ML estimates for known or invented materials (not calculations):

Formula & Space group & Theory & Sunlight absorbed by an opaque piece [%] \\
\hline
Zr3NiRh2Zn3 & P-62m & ML-r2SCAN & 39.2 \\
La3Ga2Si2Pd4 & R3, No. 146 & ML-r2SCAN & 46.3 \\
intermetallic TiNi7 & I4/mmm, No. 139 & ML-r2SCAN & 32.6 \\
Mg3Rh3PdZn2 & P-62m & ML-r2SCAN & 40.0 \\
intermetallic Sr2SnNiAl6 & R-3, No. 148 & ML-r2SCAN & 41.4 \\
Co3Zr2MgSi2C & P4/mmm, No. 123 & ML-r2SCAN & 48.1 \\
Ba2Cu3ZnAs4 (barium copper zinc arsenide) & P-4m2, No. 115 & ML-r2SCAN & 54.1 \\
intermetallic SrMg2AuSn & I4mm, No. 107 & ML-r2SCAN & 42.6 \\
Au2Ru2Zn2AlCa & P4/mmm, No. 123 & ML-r2SCAN & 44.0 \\
intermetallic Ir2Co2Pd & P4/mbm, No. 127 & ML-r2SCAN & 28.5 \\
Sc2Pt6Ge3 & P-62m & ML-r2SCAN & 44.8 \\
ordered BiSb0.5P0.5 & R3m, No. 160 & ML-r2SCAN+rVV10 & 46.2 \\